Formula  Theory  Remark  Predicted Tauc gap [eV]
amorphous Al59Pb41 oxide  ML-r²SCAN with HSE06's shift  a learned potential made the glass; this method failed a lab check  3.46
a-WBaOx (W:Ba = 71:29)  ML-r²SCAN with HSE06's shift  a learned potential made the glass; this method failed a lab check  4.44
a-Ta–W–Sb–Se (22 at.% Ta, 20 at.% W, 15 at.% Sb and 43 at.% Se)  ML-r²SCAN with HSE06's shift  a learned potential made the glass; this method failed a lab check  1.86
amorphous Hf70Y23Si7 oxide  ML-r²SCAN with HSE06's shift  a learned potential made the glass; this method failed a lab check  5.57
a-TaNbZrOx (Ta:Nb:Zr = 44:29:27)  ML-r²SCAN with HSE06's shift  a learned potential made the glass; this method failed a lab check  4.42
a-YTiNbOx (Y:Ti:Nb = 57:24:19)  ML-r²SCAN with HSE06's shift  a learned potential made the glass; this method failed a lab check  4.45
a-HfTaZrOx (Hf:Ta:Zr = 70:22:8)  ML-r²SCAN with HSE06's shift  a learned potential made the glass; this method failed a lab check  4.97
a-Hf-Sc-Al-O-N (cation ratio Hf:Sc:Al = 60:28:12, N/(N+O) = 0.42)  ML-r²SCAN with HSE06's shift  a learned potential made the glass; this method failed a lab check  3.48
a-AlTiGePOx (Al:Ti:Ge:P = 34:31:29:6)  ML-r²SCAN with HSE06's shift  a learned potential made the glass; this method failed a lab check  4.45
a-Ge–Si–Se (6 at.% Ge, 30 at.% Si and 64 at.% Se)  ML-r²SCAN with HSE06's shift  a learned potential made the glass; this method failed a lab check  2.26
a-In–Si–Te (21 at.% In, 6 at.% Si and 73 at.% Te)  ML-r²SCAN with HSE06's shift  a learned potential made the glass; this method failed a lab check  0.84
a-HfBaSiZrOx (Hf:Ba:Si:Zr = 54:37:5:4)  ML-r²SCAN with HSE06's shift  a learned potential made the glass; this method failed a lab check  5.41
a-Ge–Sb–Se–S (17 at.% Ge, 5 at.% Sb, 16 at.% Se and 62 at.% S)  ML-r²SCAN with HSE06's shift  a learned potential made the glass; this method failed a lab check  2.12
a-ScHfOx (Sc:Hf = 70:30)  ML-r²SCAN with HSE06's shift  a learned potential made the glass; this method failed a lab check  5.42
amorphous Ni75In25 oxide  ML-r²SCAN with HSE06's shift  a learned potential made the glass; this method failed a lab check  2.80
amorphous Co74Sr18Ta8 oxide  ML-r²SCAN with HSE06's shift  a learned potential made the glass; this method failed a lab check  3.85
a-BBaSiOx (B:Ba:Si = 44:32:24)  ML-r²SCAN with HSE06's shift  a learned potential made the glass; this method failed a lab check  6.37
a-Ta-O-N (N/(N+O) = 0.28)  ML-r²SCAN with HSE06's shift  a learned potential made the glass; this method failed a lab check  3.51
a-ScTaPbOx (Sc:Ta:Pb = 88:6:6)  ML-r²SCAN with HSE06's shift  a learned potential made the glass; this method failed a lab check  4.66
a-Si-Al-Ca-O-N (cation ratio Si:Al:Ca = 69:19:12, N/(N+O) = 0.38)  ML-r²SCAN with HSE06's shift  a learned potential made the glass; this method failed a lab check  5.36
a-As–Sb–Se–S (36 at.% As, 38 at.% Sb, 8 at.% Se and 18 at.% S)  ML-r²SCAN with HSE06's shift  a learned potential made the glass; this method failed a lab check  0.60
a-Ga–Te (17 at.% Ga and 83 at.% Te)  ML-r²SCAN with HSE06's shift  a learned potential made the glass; this method failed a lab check  0.63
amorphous silicon germanium oxide (Si₀.₈₁Ge₀.₁₉O₂)  ML-r²SCAN with HSE06's shift  a learned potential made the glass; this method failed a lab check  6.22
a-Sn–Sb–Te (59 at.% Sn, 15 at.% Sb and 26 at.% Te)  ML-r²SCAN with HSE06's shift  a learned potential made the glass; this method failed a lab check  0.27